Machine-learning estimates, not calculations

| compound | theory | remark | ideal work of separation [J/m²] |
|---|---|---|---|
| film of Ti5Se4(100) on BaF2(110) | ML-estimated r²SCAN+rVV10 | this method failed a lab check: work of separation | 0.35 |
| I4/m Ta4N5(001) on Fd-3m LiGa(100) | ML-estimated r²SCAN+rVV10 | - | 1.8 |
| film of WN(0001) on Bi12GeO20(100) | ML-estimated r²SCAN+rVV10 | this method failed a lab check: work of separation | 2.69 |
| Cmcm CaAg(111) on P63/mcm Ti5Si3(10-10) | ML-estimated r²SCAN+rVV10 | - | 2 |
| film of AlPO4(0001) on SrCl2(111) | ML-estimated r²SCAN+rVV10 | - | 0.89 |
| film of PdGe(101) on TiS2(0001) | ML-estimated r²SCAN+rVV10 | this method failed a lab check: work of separation | 1 |
| R-3m Y2C(0001) on R-3c AlF3(0001) | ML-estimated r²SCAN+rVV10 | this method failed a lab check: work of separation | 1.77 |
| P4/mmm MnIr(101) on P4/mmm CoPt(001) | ML-estimated r²SCAN+rVV10 | - | 4.67 |
| Im-3m V(110) on R-3m KTbS2(10-11) | ML-estimated r²SCAN+rVV10 | this method failed a lab check: work of separation | 1.7 |
| film of VRh3(100) on Pd4Se(110) | ML-estimated r²SCAN+rVV10 | - | 4.63 |
| film of Cu2ZnGeS4(110) on Y3TaO7(100) | ML-estimated r²SCAN+rVV10 | - | 0.82 |
| film of YZn(100) on ScPt(110) | ML-estimated r²SCAN+rVV10 | - | 2.45 |
| film of Dy(0001) on YGa2(0001) | ML-estimated r²SCAN+rVV10 | - | 2.71 |
| film of Au(111) on CuAl(11-2) | ML-estimated r²SCAN+rVV10 | - | 2.68 |
| I4/mcm Ni2B(101) on Fm-3m HfN(100) | ML-estimated r²SCAN+rVV10 | - | 3.61 |
| P63/mmc Nb2AlC(0001) on I-42d CuBSe2(103) | ML-estimated r²SCAN+rVV10 | this method failed a lab check: work of separation | 3.04 |